ML-r2SCAN gives BiSc2IrO8 (Cmmm) (absolute temperature 300 K) a lattice thermal conductivity without isotope scattering of 18.4 W/m-K.

ML-r2SCAN+rVV10 gives MnSc2O4 (Fd-3m) an isotropic average of the lattice thermal conductivity tensor at 300 K without isotopic disorder (phonon Boltzmann equation, r2SCAN meta-GGA) of 18.5 W/m-K.

ML-r2SCAN+rVV10 predicts that Ba3Zr2S7 (Cmcm) (absolute temperature 300 K) has a lattice thermal conductivity without isotope scattering of 1.16 W/m-K.

ML-r2SCAN predicts that La3ZnAlS7 (P6_3) has an isotropic average of the lattice thermal conductivity tensor at 300 K without isotopic disorder (phonon Boltzmann equation, r2SCAN meta-GGA) of 1.77 W/m-K.

ML-r2SCAN+U predicts that Ni4CrBaO8 (F-43m) (absolute temperature 300 K) has a lattice thermal conductivity without isotope scattering of 5.0 W/m-K.

ML-r2SCAN gives Y3Lu3Ga2Ni2S14 (P2_1/c) (absolute temperature 300 K) a lattice thermal conductivity without isotope scattering of 1.47 W/m-K.

ML-r2SCAN predicts that KInSe2 (I4/mcm) (temperature: 300) has an isotropic average of the lattice thermal conductivity tensor at 300 K without isotopic disorder (phonon Boltzmann equation, r2SCAN meta-GGA) of 1.93 W/m-K.

ML-r2SCAN+rVV10 gives La4N2Te3 (Pnma) (absolute temperature 300 K) a lattice thermal conductivity without isotope scattering of 1.48 W/m-K.

ML-r2SCAN gives Ba5Cu3Rh4Br3O14 (C2/c) (absolute temperature 300 K) a lattice thermal conductivity without isotope scattering of 1.69 W/m-K.

ML-r2SCAN predicts that (VO)2P2O7 (Pbcn) (absolute temperature 300 K) has a lattice thermal conductivity without isotope scattering of 7.1 W/m-K.

ML-r2SCAN gives MgBeZn2Te4 (I-42m) an isotropic average of the lattice thermal conductivity tensor at 300 K without isotopic disorder (phonon Boltzmann equation, r2SCAN meta-GGA) of 13.4 W/m-K.

ML-r2SCAN predicts that CuSiO3 (R-3) (at 300 K) has a lattice thermal conductivity without isotope scattering of 7.9 W/m-K.

ML-r2SCAN gives PbTiO3 (P2_1/c) (absolute temperature 300 K) a lattice thermal conductivity without isotope scattering of 2.08 W/m-K.

ML-r2SCAN+rVV10 predicts that K2ZnSnO4 (I-42m) (temperature: 300) has an isotropic average of the lattice thermal conductivity tensor at 300 K without isotopic disorder (phonon Boltzmann equation, r2SCAN meta-GGA) of 3.05 W/m-K.

ML-r2SCAN gives TiAlSe3 (P212121) an isotropic average of the lattice thermal conductivity tensor at 300 K without isotopic disorder (phonon Boltzmann equation, r2SCAN meta-GGA) of 2.87 W/m-K.

ML-r2SCAN predicts that SrSnSi3O9 (P-6c2) (absolute temperature 300 K) has a lattice thermal conductivity without isotope scattering of 3.6 W/m-K.

ML-r2SCAN gives K5InS4 (Pbca) (absolute temperature 300 K) a lattice thermal conductivity without isotope scattering of 0.56 W/m-K.

ML-r2SCAN predicts that Sr2ZnMoO6 (P21/c) (at 300 K) has a lattice thermal conductivity without isotope scattering of 2.25 W/m-K.

ML-r2SCAN+rVV10 predicts that As8Se15O5 (Fmmm) (absolute temperature 300 K) has a lattice thermal conductivity without isotope scattering of 0.58 W/m-K.

ML-r2SCAN predicts that SrRhF5 (Amm2) (at 300 K) has a lattice thermal conductivity without isotope scattering of 1.78 W/m-K.

ML-r2SCAN+rVV10 gives Te2AsSe4N (P1) (absolute temperature 300 K) a lattice thermal conductivity without isotope scattering of 0.71 W/m-K.

ML-r2SCAN gives Na3NiO2 (Ibam) (temperature: 300) an isotropic average of the lattice thermal conductivity tensor at 300 K without isotopic disorder (phonon Boltzmann equation, r2SCAN meta-GGA) of 3.4 W/m-K.

ML-r2SCAN gives CuMg2(AsO4)2 (P-1) (at 300 K) a lattice thermal conductivity without isotope scattering of 10.7 W/m-K.

ML-r2SCAN predicts that Bi18BS3NO40 (P-3m1) has an isotropic average of the lattice thermal conductivity tensor at 300 K without isotopic disorder (phonon Boltzmann equation, r2SCAN meta-GGA) of 0.77 W/m-K.

ML-r2SCAN+rVV10 gives MoOF4 (I4) (absolute temperature 300 K) a lattice thermal conductivity without isotope scattering of 1.46 W/m-K.

ML-r2SCAN predicts that CaThGe3O9 (R-3) (at 300 K) has a lattice thermal conductivity without isotope scattering of 6.5 W/m-K.

ML-r2SCAN+rVV10 predicts that LiSrSbS3 (P2_1/c) (temperature: 300) has an isotropic average of the lattice thermal conductivity tensor at 300 K without isotopic disorder (phonon Boltzmann equation, r2SCAN meta-GGA) of 1.46 W/m-K.

ML-r2SCAN gives ZnMoAsO6 (P-31c) (absolute temperature 300 K) a lattice thermal conductivity without isotope scattering of 3.4 W/m-K.

ML-r2SCAN+U predicts that RbYbP4O12 (P2_1/c) (absolute temperature 300 K) has a lattice thermal conductivity without isotope scattering of 1.19 W/m-K.

ML-r2SCAN+rVV10 predicts that CsLuMnGeSe6 (P-1) (absolute temperature 300 K) has a lattice thermal conductivity without isotope scattering of 0.91 W/m-K.

ML-r2SCAN gives Ca2TaMoN5 (Cmc21) (at 300 K) a lattice thermal conductivity without isotope scattering of 4.2 W/m-K.

ML-r2SCAN+D4 gives WSeS (Pnnm) an isotropic average of the lattice thermal conductivity tensor at 300 K without isotopic disorder (phonon Boltzmann equation, r2SCAN meta-GGA) of 55 W/m-K.